Approximate values from a learned model for real and hypothetical materials (not simulated directly):

formula; space group; system; theory; remark; result
RbDyS4; C2/m, #12; dysprosium-site vacancy, in the growth that favours it most; ML-r2SCAN+rVV10 with HSE06 band edges; further charges may be stable; formation energy ΔEf with the Fermi level at the center of the bandgap 1.45 eV
RbNdMo2O8; Pbcn, #60; fluorine on the oxygen site, in the growth that favours it most; ML-r2SCAN with HSE06 band edges; further charges may be stable; formation energy ΔEf with the Fermi level at the center of the bandgap 0.10 eV
MnIn2IO8; Cmmm, #65; interstitial potassium atom; an ML model of the study of a defect (r2SCAN, against HSE06's band edges); further charges may be stable; mid-gap defect formation energy in the most favourable chemical-potential limit 4.59 eV
LuAlP2; I-42d, #122; zirconium on the lutetium site, in the growth that favours it most; ML-r2SCAN with HSE06 band edges; further charges may be stable; formation energy ΔEf with the Fermi level at the center of the bandgap 0.87 eV
Sr5Au2O8; I4/mmm, #139; zinc on the strontium site; an ML model of the study of a defect (r2SCAN, against HSE06's band edges, with one trapped carrier's self-interaction removed); further charges may be stable; mid-gap defect formation energy in the most favourable chemical-potential limit 1.80 eV
ordered Zr0.5Ti0.5O2; P-1, #2; aluminum on the zirconium site, in the growth that favours it most; ML-r2SCAN with HSE06 band edges; further charges may be stable; formation energy ΔEf with the Fermi level at the center of the bandgap 1.22 eV
Ca2PN3; Cmc21, #36; nitrogen interstitial, in the growth that favours it most; ML-r2SCAN with HSE06 band edges; further charges may be stable; formation energy ΔEf with the Fermi level at the center of the bandgap 3.27 eV
AgLiNaGaS4; I-4, #82; terbium on the sodium site, in the growth that favours it most; ML-r2SCAN+rVV10 with HSE06 band edges; further charges may be stable; formation energy ΔEf with the Fermi level at the center of the bandgap 1.76 eV
HgCaTeSe; R3m, #160; interstitial niobium atom, in the growth that favours it most; ML-r2SCAN+rVV10 with HSE06 band edges; further charges may be stable; formation energy ΔEf with the Fermi level at the center of the bandgap 3.18 eV
Cu2Ga2TeS3; C2, #5; interstitial hydrogen atom, in the growth that favours it most; ML-r2SCAN with HSE06 band edges; further charges may be stable; formation energy ΔEf with the Fermi level at the center of the bandgap 1.85 eV
LaInO3; Imma; interstitial H, in the growth that favours it most; ML-r2SCAN with HSE06 band edges; further charges may be stable; formation energy ΔEf with the Fermi level at the center of the bandgap 0.62 eV
y-YPS; -; zirconium on the yttrium site, in the growth that favours it most; ML-r2SCAN with HSE06 band edges; further charges may be stable; formation energy ΔEf with the Fermi level at the center of the bandgap -0.28 eV
Sr3Ga3SbSi2O14; P321, #150; interstitial sulfur atom; an ML model of the study of a defect (r2SCAN, against HSE06's band edges, with one trapped carrier's self-interaction removed); further charges may be stable; mid-gap defect formation energy in the most favourable chemical-potential limit 3.62 eV
Ce2PuS6; Immm; Ce on S's site, in the growth that favours it most; ML-r2SCAN with HSE06 band edges; further charges may be stable; formation energy ΔEf with the Fermi level at the center of the bandgap 2.18 eV
CaInFeO4; Cmcm, #63; indium antisite on the iron site, in the growth that favours it most; ML-r2SCAN with HSE06 band edges; further charges may be stable; formation energy ΔEf with the Fermi level at the center of the bandgap 0.72 eV
Ca5Y3In2Ag5S15; C2/m, #12; lithium on the calcium site; an ML model of the study of a defect (r2SCAN, against HSE06's band edges, with one trapped carrier's self-interaction removed); further charges may be stable; mid-gap defect formation energy in the most favourable chemical-potential limit -0.09 eV
LuNbO4; P2/c; Zr on Lu's site, in the growth that favours it most; ML-r2SCAN with HSE06 band edges; further charges may be stable; formation energy ΔEf with the Fermi level at the center of the bandgap -1.26 eV
Ba2LaSbO6; R-3, #148; lanthanum antisite on the barium site, in the growth that favours it most; ML-r2SCAN with HSE06 band edges; further charges may be stable; formation energy ΔEf with the Fermi level at the center of the bandgap 0.56 eV
MgZnNI; Pnma, #62; magnesium-site vacancy, in the growth that favours it most; ML-r2SCAN with HSE06 band edges; further charges may be stable; formation energy ΔEf with the Fermi level at the center of the bandgap 3.42 eV
Cu2HgSnTeSe3; Cm, #8; praseodymium on the mercury site, in the growth that favours it most; ML-r2SCAN+rVV10 with HSE06 band edges; further charges may be stable; formation energy ΔEf with the Fermi level at the center of the bandgap 1.43 eV
tungstia; P21/c, #14; interstitial lithium atom, in the growth that favours it most; ML-r2SCAN with HSE06 band edges; further charges may be stable; formation energy ΔEf with the Fermi level at the center of the bandgap -1.23 eV
Ga4O5F2; C2/m, #12; gallium antisite on the fluorine site, in the growth that favours it most; ML-r2SCAN with HSE06 band edges; further charges may be stable; formation energy ΔEf with the Fermi level at the center of the bandgap 1.14 eV
Ca3BN3; P4/mmm; S on N's site, in the growth that favours it most; ML-r2SCAN with HSE06 band edges; further charges may be stable; formation energy ΔEf with the Fermi level at the center of the bandgap 0.70 eV
RaMg3(CO3)4; Pnma; interstitial O, in the growth that favours it most; ML-r2SCAN with HSE06 band edges; further charges may be stable; formation energy ΔEf with the Fermi level at the center of the bandgap 2.13 eV